Formula & Symmetry & System & Functional & Remark & Result \\
\hline
amorphous As34Te48Se18 & - & - & ML-r2SCAN+rVV10 & a learned potential made the glass & Young's modulus E 18 GPa \\
HfTh$_2$Ag$_2$ (011) surface & #63 & - & ML-GGA-PBEsol & - & vacuum work function 3.5 eV \\
TaSeN & P21/c & - & ML-r²SCAN & - & static ε$_r$ 23 \\
ordered BeTe$_{0.75}$Se$_{0.25}$ & #115 & Si-for-Te substitution (SiTe) & ML-r2SCAN with HSE06 band edges & further charges may be stable & (0/−) acceptor level above the valence band 0.9 eV \\
BiOBr(001)/ScSe(100) junction & - & - & ML-r2SCAN+rVV10 & this method failed a lab check & separation work 0.5 J m⁻² \\
interface of PbHf$_{0.75}$Sn$_{0.25}$O$_3$ with Ba$_{0.5}$Pb$_{0.5}$SnO$_3$, coherently strained to (001)-oriented LaScO$_3$ & - & - & an ML model of a dielectric-dependent hybrid + spin-orbit coupling & this method failed a lab check & CBO (second layer relative to the first layer) -1.0 eV \\
silicon lutetium oxynitride glass (Lu/(Si+Lu) = 0.15, N/(N+O) = 0.41) & - & - & ML-r2SCAN+rVV10 & a learned potential made the glass & Young's modulus E 133 GPa \\
CaGa$_2$As$_2$ & #166 & O-for-As substitution (OAs) & ML-r2SCAN with HSE06 band edges & further charges may be stable & (+/0) donor level above the valence band 0.0 eV \\
InMg2P4Ta (1 0 0) surface & I-4, tetragonal & - & an ML model of the study of adsorption in HSE06 (starting from r2SCAN+rVV10's structures) & - & E$_{ad}$ of O using HSE06 -0.8 eV \\
cadmium in copper at 850 K & - & - & ML-r²SCAN & - & grain boundary segregation free energy -0.5 eV \\
La$_3$SrAlS$_7$ (11$\bar{2}$0) surface & #173 & - & an ML model of the study of adsorption in HSE06 (starting from r2SCAN's structures) & - & E$_{ads}$ of CO (HSE06) -0.4 eV \\
MgTiN$_2$ & #194 & - & ML-r²SCAN & without LO-TO splitting & highest optical phonon frequency at Γ 729 cm-1 \\
PtTc$_2$ (10$\bar{1}$2) surface & #194 & - & ML-GGA-PBEsol & - & E$_{surf}$ 2.9 J m⁻² \\
aluminum germanium titanium oxynitride glass (Ge/(Al+Ge+Ti) = 0.35, Ti/(Al+Ge+Ti) = 0.14, N/(N+O) = 0.05) & - & - & an ML model of a learned potential & - & mass density (ρ) 3.4 g/cm^3 \\
Pd2Ge on N-terminated diamond(001) & - & - & ML-r²SCAN & - & energy per unit interface area 4.3 J m⁻² \\
ML Sb$_2$Te$_3$ supported on PdTe$_2$ & - & - & ML-r2SCAN+rVV10 & - & W$_{ad}$ (unrelaxed) 0.3 J m⁻² \\